Estimates, from a fitted model

Each compound, then its ML-estimated work function [electron volts]
CrGa2 (space group #70) 4.42
Ba0.5Sr0.5C6 3.00
Rh3Sn2O0.02S1.98 4.78
AlGeTi 4.26
Sb3I 4.67
Pd3Se2 5.21
Hf0.89Sc1.11 (space group Pm-3m) 3.51
MnBaSF 3.30
TlBi0.56Sb0.44Te2 4.75
LaSe3 4.77
ZrMnSe3 4.78
Ce0.9Sr0.1 2.74
CsCoP 1.86
La0.75Ca0.25B6 2.63
Ce0.96Co0.04Al0.93Ge0.98 3.54
BaRuSe3 (space group #62) 4.21